In place of calculations or measurements, all entries below give a machine-learned model's estimate of what the named method would yield. Some random noise has been added.

With ML-estimated HSE06, the neutral-pair binding energy (positive when the pair is more stable than its separate neutral parts) for the Si-on-Ga substitution adjacent to one N atom in place of a host As atom in GaAs is about 0.4 eV.
Estimated binding energy (separated minus paired, all defects neutral) for a complex of one Ru atom in place of a host Al atom and one Sc atom in an interstitial position at nearest-neighbour separation in Al2O3 (R-3c) (ML-estimated HSE06): 4.1 eV.
This section concerns substitutional Ru on the Zn site directly beside Bi at a site normally held by S in ZnS, whose pair binding energy (energy of the isolated neutral defects minus that of the neutral pair) in ML-estimated HSE06 is 3.24 eV.
For one Bi atom in place of a host Hf atom next to Si at a site normally held by Hf in monoclinic HfO2 (remark: all defects neutral), the defect-pair binding energy at the ML-estimated HSE06 level of theory is 0.4 eV.
For the bulk-to-interface transfer energy (dopant energy at the best interface site minus that in the semiconductor) for the Ni_i defect at the interface of Lu5Si3 on Si(001) (remark: an idealized interface), the ML-estimated r2SCAN value is -1.7 eV.
With exchange and correlation described by ML-estimated r2SCAN, the interfacial segregation energy for the Zn interstitial at the plane of contact between amorphous Lu2O3 and Ge(001) (remark: an idealized interface; a learned potential made the glass) is -2.22 eV.
For a defect pair in SnO with Br substituting for O next to B at a site normally held by Sn (remark: all defects neutral), the pair binding energy expected from ML-estimated HSE06 is about 1.1 eV.
We consider the Hf_i defect in the first coordination shell of an interstitial Mn atom in Ge, for which the ML-estimated HSE06 defect binding energy (pair and separate parts all uncharged, positive means bound) is 1.9 eV.
With the ML-estimated r2SCAN+rVV10 functional, the film-substrate work of separation (including relaxation, with the impurity remaining on the surface where it is more stable) for the interface between Ir(001) and IrO2(110) (rutile structure) containing C at 0.82 monolayer coverage (remark: this method has passed no lab check, and failed one on pairs that react) works out to about 2.9 J/m2.
Within ML-estimated r2SCAN, the interfacial segregation energy (energy at the preferred interface site, taking the semiconductor interior as zero) for the BeAu/Si(001) interface with an extra Au atom between lattice sites (remark: an idealized interface) comes to -2.71 eV.
For the pair dissociation energy (energy needed to split the neutral pair into isolated neutral defects) of the nearest-neighbour configuration of Te on the S sublattice and interstitial Au in bulk 2H-WS2, ML-estimated HSE06 yields 0.12 eV.
For substitutional Ba on the Si site with the Ca-on-Si substitution as its nearest neighbour in SiGe (F-43m) (remark: all defects neutral), ML-estimated HSE06 gives the pair binding energy as about 1.3 eV.
Density functional theory with ML-estimated HSE06 puts the neutral-pair binding energy (positive when the pair is more stable than its separate neutral parts) for Re at a site normally held by Te with an adsorbed H atom as its nearest neighbour in monolayer MoTe2 at 2.7 eV.
For the first-neighbour pair formed by a single Co interstitial and the Cr_i defect in SiGe, ordered as zinc blende (the real alloy is random) (remark: all defects neutral), the ML-estimated HSE06 binding energy is 1.28 eV.
The ML-estimated r2SCAN+rVV10 prediction for the relaxed work of separation of W-ended CuAl2-type W2B(001) covered first with 1/3 ML of S and then with Mg(0001) (remark: this method has passed no lab check, and failed one on pairs that react) is about 2.0 J/m².
Estimated interface segregation energy for the Zr interstitial at the interface of TiB2 on Si(111) (remark: an idealized interface) (ML-estimated r2SCAN): about -1.6 eV.
Result for F at a site normally held by Ge adjacent to Cd occupying one Ge site in Ge, ML-estimated HSE06 level, binding energy (neutral pair relative to its separate neutral parts, positive if bound): 2.0 eV.
The short answer is that the ML-estimated r2SCAN interfacial segregation energy (energy at the preferred interface site, taking the semiconductor interior as zero) for an extra Mn atom between lattice sites at the interface between PtTe2 and Si(110) (remark: an idealized interface) is -1.3 eV.
